Machine-learning estimates, not calculations

At the ML-predicted DFT-HSE06 level, As on N's site next to Sb on Si's site in Si2N2O (Cmc21) (remark: shallow levels aren't counted) shows a transition level (1+/1−) below E_c of 2.87 eV.
According to estimated DFT-HSE06, the Lu(Mo)–P(S) complex in 2H-moly disulfide (P6₃/mmc) has a binding energy of the complex (Fermi energy at the conduction band edge, positive = bound) of -0.66 eV.
At the surrogate DFT-HSE06 level, Ge on In's site next to interstitial N in bixbyite In2O3 (Ia-3) (remark: shallow levels aren't counted) shows a triple donor level (3+/2+) above E_v of 0.95 eV.
At the ML-predicted DFT-HSE06 level, Be on Mg's site next to a vacancy of Mg in MgO (Fm-3m) (remark: shallow levels aren't counted) shows a donor level (1+/0) below E_c of 6.05 eV.
At the ML-predicted DFT-HSE06 level, the C(N)–F(N) complex in GaN (gallium mononitride) shows a binding energy of the complex ((C(N)–F(N))′ from C(N)′ + F(N)×, positive = bound) of 0.42 eV.
According to estimated DFT-HSE06, Bi on Si's site next to interstitial Co in diamond cubic Si (Fd-3m) has a binding energy of the complex ((Bi(Si)–Coᵢ)• from Bi(Si)• + Coᵢ×, positive = bound) of -0.03 eV.
At the ML-estimated DFT-HSE06 level, migration of the barium interstitial in ZnS (zinc monosulfide) (F4̄3m) (zinc-blende, charge state +2) shows a migration barrier of 1.06 eV.
At the surrogate DFT-r2SCAN level, vacancy-assisted diffusion of substitutional tin on carbon sites in SiC (carborundum) (F4̄3m) (3C, charge state -2) shows a migration barrier of 5.32 eV.
At the surrogate DFT-HSE06 level, Ba on Hf's site next to a vacancy of Hf in monoclinic HfO2 (P21/c) (remark: shallow levels aren't counted) shows a transition level (2−/4−) above E_v of 2.4 eV.
At the surrogate DFT-r2SCAN level, vacancy-assisted diffusion of substitutional sulfur on oxygen sites in Y₂O₃ (yttrium sesquioxide) (Ia3̄) (bixbyite, charge state 0) shows a migration barrier of 2.8 eV.
According to surrogate DFT-HSE06, the As(Zr)–Ta(Zr) complex in monoclinic zirconium(IV) oxide (P2₁/c) has a binding energy of the complex (Fermi energy at mid-gap, positive = bound) of 0.06 eV.
According to estimated DFT-HSE06, fluorine-site selenium complexed with a vanadium interstitial in CaF₂ (calcium difluoride) (Fm3̄m) has a binding energy of the complex (neutral defects, positive = bound) of 4.29 eV.
At the ML-predicted DFT-HSE06 level, the P(Si)–Zn(Si) complex in α-quartz silicon(IV) oxide (remark: shallow levels aren't counted) shows a transition level (1−/3−) above E_v of 7.52 eV.
According to estimated DFT-r2SCAN, migration of the palladium interstitial in ZrSiO₄ (zirconium(IV) silicate) (I4₁/amd) (zircon-type, charge state +2) has a migration barrier of 0.81 eV.
At the ML-predicted DFT-r2SCAN level, F migration by the interstitial mechanism in Cu2O (Pn-3m) (cuprite, charge +1) shows a migration barrier of 0.86 eV.
According to surrogate DFT-HSE06, migration of the molybdenum interstitial in InP (indium monophosphide) (charge state +2) has a migration barrier of 1.35 eV.
According to ML-estimated DFT-HSE06, phosphorus-site selenium complexed with a vanadium interstitial in GaP (gallium monophosphide) (remark: shallow levels aren't counted) has a donor level (1+/0) above E_v of 2.01 eV.
According to ML-predicted DFT-HSE06, migration of the iron interstitial in GaAs (gallium monoarsenide) (charge state +2) has a migration barrier of 0.63 eV.
According to surrogate DFT-HSE06, W on Cd's site next to interstitial Be in zinc-blende CdTe (F-43m) (remark: shallow levels aren't counted) has a double donor level (2+/1+) above E_v of 1.34 eV.
At the ML-estimated DFT-HSE06 level, the In(Hf)–V(O) complex in HfZrO₄ (hafnium zirconate) (Pc) (ordered alloy structure) (remark: shallow levels aren't counted) shows a double acceptor level (1−/2−) above E_v of 5.18 eV.
According to estimated DFT-r2SCAN, migration of the aluminum interstitial in InGaZnO₄ (indium gallium zinc oxide) (P2/m) (ordered crystalline, charge state +1) has a migration barrier of 1.17 eV.
According to surrogate DFT-HSE06, the Mo(Ge)–Zr(Ge) complex in rutile germanium(IV) oxide (P4₂/mnm) has a binding energy of the complex ((Mo(Ge)–Zr(Ge))• from Mo(Ge)• + Zr(Ge)×, positive = bound) of 0.2 eV.
According to estimated DFT-HSE06, the Mo(Al)–Si(O) complex in alpha-aluminum(III) oxide (remark: shallow levels aren't counted) has a transition level (5+/4+) above E_v of 1.61 eV.
According to surrogate DFT-r2SCAN, vacancy-assisted diffusion of substitutional vanadium on tantalum sites in TaC (tantalum(IV) carbide) (Fm3̄m) (rock-salt) has a migration barrier of 4.79 eV.
According to ML-predicted DFT-r2SCAN, vacancy-assisted diffusion of substitutional lanthanum on scandium sites in Sc₂O₃ (scandium sesquioxide) (Ia3̄) (bixbyite, charge state -3) has a migration barrier of 2.83 eV.
At the ML-estimated DFT-HSE06 level, the Feᵢ–Hᵢ complex in AlN (aluminium nitride) (remark: shallow levels aren't counted) shows a double donor level (2+/1+) above E_v of 2.21 eV.
According to ML-predicted DFT-HSE06, Mo migration by the interstitial mechanism in WSe2 (P63/mmc) (bulk 2H, charge +1) has a migration barrier of 1.48 eV.
According to estimated DFT-HSE06, Zr on Sn's site next to interstitial Li in rutile SnO2 (P42/mnm) has a binding energy of the complex ((Zr(Sn)–Liᵢ)• from Zr(Sn)× + Liᵢ•, positive = bound) of 0.13 eV.
At the ML-DFT-HSE06 level, the P(C)–Ru(C) complex in C (carbon) (Fd3̄m) (remark: shallow levels aren't counted) shows a donor level (1+/0) below E_c of 2.36 eV.
At the ML-predicted DFT-HSE06 level, a pair made of Be-site Ag and H in an interstitial position in wurtzite BeO (P63mc) shows a binding energy of the complex (Fermi energy at the valence band edge, positive = bound) of -0.2 eV.
At the ML-predicted DFT-HSE06 level, the Li(B)–Ta(B) complex in hexagonal boron nitride shows a binding energy of the complex (Fermi energy at the conduction band edge, positive = bound) of 0.25 eV.
According to surrogate DFT-HSE06, the C(O)–Fe(Zn) complex in ZnO (zinc monoxide) has a binding energy of the complex (neutral defects, positive = bound) of 1.22 eV.